Machine-learning estimates, not calculations

[surrogate HSE06] tetragonal SrTiO3, Mn_i defect adjacent to the N_O substitutional defect (remark: shallow levels aren't counted): thermodynamic +1/0 level above the valence band = 2.38 eV
[estimated HSE06] C in Fd-3m, Ge_C-V_C pair: binding energy of the pair in charge state 0 = 6.32 eV
[estimated HSE06] bulk 2H-MoS2, nearest-neighbour configuration of Na at a site normally held by Mo and the P-on-S substitution: charge-conserving binding energy for Na_Mo(-1) + P_S(-1) + 2 h⁺ → Na_Mo–P_S(0) = 1.22 eV
[ML-predicted HSE06] Si in Fd-3m, Ru migration by the vacancy mechanism, diamond-cubic, on Si's site, paired with a vacancy of Si, charge +1: migration barrier = 1.64 eV
[ML-estimated HSE06] ZB InP, Lu on In's site next to interstitial Mn (remark: shallow levels aren't counted): ε(+1/0) referenced to the valence band edge = 1.04 eV
[ML-predicted HSE06] HfZrO4 in Pc, Y at a Hf site next to a Na interstitial, an ordered alloy: binding energy (positive if they attract) (between neutral defects) = 4.97 eV
[ML-estimated HSE06] zinc-blende GaP, Ga vacancy paired with one K atom in an interstitial position at nearest-neighbour distance (remark: shallow levels aren't counted): ε(0/-1) − E_V = 0.38 eV
[surrogate HSE06] monoclinic ZrO2 in P21/c, single As atom replacing Zr and Sc at a site normally held by Zr on neighbouring sites (remark: shallow levels aren't counted): transition level below conduction band (+1/0) = 4.66 eV
[estimated HSE06] romarchite (SnO), Si-on-Sn substitution with an extra Cr atom between lattice sites as its nearest neighbour (remark: shallow levels aren't counted): position of the +2/+1 level above the VBM = 0.56 eV
[estimated HSE06] bulk hexagonal BN, Si occupying one N site as a nearest neighbour of Nb at a site normally held by B: energy gain upon Nb_B(+2) + Si_N(+1) → Nb_B–Si_N(+3) = 0.2 eV
[ML-estimated HSE06] rhombohedral LaAlO3, complex of a S_O substitution and a Zn_La substitution: stabilization energy of the pair in S_O(0) + Zn_La(-3) → S_O–Zn_La(-3) = 0.96 eV
[ML-r2SCAN] LiTaO3, diffusing Co interstitials in the +3 charge state, rhombohedral: rate-limiting migration barrier = 2.13 eV
[estimated HSE06] cubic Y2O3, Ni_i defect adjacent to O at an interstitial site (remark: shallow levels aren't counted): +2/+1 level, VBM-referenced = 1.25 eV
[ML-estimated r2SCAN] GaSb in F-43m, Ga-site W with an adjacent Ga vacancy, q = +1, zinc-blende: migration enthalpy = 1.9 eV
[estimated HSE06] GaAs in F-43m, iodine migration by the vacancy mechanism, zinc-blende, on As's site, paired with a vacancy of As, charge +1: migration barrier = 2.93 eV
[estimated HSE06] zinc-blende ZnS in F-43m, Al on Zn's site next to interstitial Co: binding energy at E_F = mid-gap = -0.44 eV